Surrogate-model predictions

Within ML-estimated r2SCAN+rVV10, LiC(101) grown on strontium orthotitanate (001) is found to have an interfacial work of separation of 1.1 J m⁻².
silver chloride (100) grown on Gd3BiO3(100) was studied in ML-estimated r2SCAN+rVV10, where its interfacial work of separation equals 1 J m⁻².
Cmmm Ta5B6(010) on I4/mmm NbPd3(112) was studied in ML-estimated r2SCAN+rVV10, where its interfacial work of separation equals 4.8 J m⁻².
Within ML-estimated r2SCAN+rVV10, Fm-3m PtSn2(110) on P63/mmc Zr(10-11) is found to have an interfacial work of separation of 2.8 J m⁻².
platinum digermanide (110) grown on LaGa2(10-11) was studied in ML-estimated r2SCAN+rVV10, where its interfacial work of separation equals 1.8 J m⁻².
Within ML-estimated r2SCAN+rVV10, Fd-3m YRh2(100) on P4/mbm RbAlF4(001) (remark: this method failed a lab check: work of separation) is found to have an interfacial work of separation of 0.5 J m⁻².
Within ML-estimated r2SCAN+rVV10, erbium antimonide (100) grown on rhenium(10-10) is found to have an interfacial work of separation of 2.8 J m⁻².
Within ML-estimated r2SCAN+rVV10, TmAu(100) grown on gadolinium tantalate (11-1) (remark: this method failed a lab check: work of separation) is found to have an interfacial work of separation of 2 J m⁻².
Within ML-estimated r2SCAN+rVV10, V-terminated A15-type trivanadium silicide (001) with a zirconium(0001) overlayer (remark: this method has passed no lab check, and failed one on pairs that react) is found to have an interfacial work of separation of 4 J m⁻².
Within ML-estimated r2SCAN+rVV10, beryllium(0001) grown on Ir3Si4(100) is found to have an interfacial work of separation of 2.8 J m⁻².
WC-terminated ζ-Fe2N-type ditungsten carbide (110) with a platinum(001) overlayer was studied in ML-estimated r2SCAN+rVV10 (remark: this method has passed no lab check, and failed one on pairs that react), where its interfacial work of separation equals 4.8 J m⁻².
tantalum(110) grown on cesium fluoride (100) was studied in ML-estimated r2SCAN+rVV10 (remark: this method failed a lab check: work of separation), where its interfacial work of separation equals 0.6 J m⁻².
Hf5Ge3(10-10) grown on strontium bismuth tantalate (100) was studied in ML-estimated r2SCAN+rVV10 (remark: this method failed a lab check: work of separation), where its interfacial work of separation equals 4.1 J m⁻².
Within ML-estimated r2SCAN+rVV10, iridium monosilicide (011) grown on palladium ditelluride (0001) is found to have an interfacial work of separation of 1.3 J m⁻².
YZn(100) grown on zirconium monotelluride (10-10) was studied in ML-estimated r2SCAN+rVV10, where its interfacial work of separation equals 1.9 J m⁻².
ruthenium diboride (001) grown on iron rhodium (110) was studied in ML-estimated r2SCAN+rVV10, where its interfacial work of separation equals 3.9 J m⁻².
Within ML-estimated r2SCAN+rVV10, PdCoO2(01-15) grown on iridium oxide (110) is found to have an interfacial work of separation of 2.2 J m⁻².
Within ML-estimated r2SCAN+rVV10, AgLaOS(102) grown on cubic strontium zirconate (110) is found to have an interfacial work of separation of 1.2 J m⁻².
lanthanum monotelluride (100) grown on osmium monosilicide (100) was studied in ML-estimated r2SCAN+rVV10 (remark: this method failed a lab check: work of separation), where its interfacial work of separation equals 3 J m⁻².
palladium diarsenide (111) grown on molybdenum phosphide (0001) was studied in ML-estimated r2SCAN+rVV10, where its interfacial work of separation equals 4.2 J m⁻².
Within ML-estimated r2SCAN+rVV10, Sr2Nb5O9(001) grown on actinium oxybromide (001) (remark: this method failed a lab check: work of separation) is found to have an interfacial work of separation of 0.6 J m⁻².
LuPd(110) grown on Co2AlSi2(0001) was studied in ML-estimated r2SCAN+rVV10, where its interfacial work of separation equals 3.2 J m⁻².
Within ML-estimated r2SCAN+rVV10, tin disulfide (0001) grown on Rb2PtS2(011) is found to have an interfacial work of separation of 0.4 J m⁻².
BaNbO3(111) grown on chromia(0001) was studied in ML-estimated r2SCAN+rVV10 (remark: this method failed a lab check: work of separation), where its interfacial work of separation equals 3.2 J m⁻².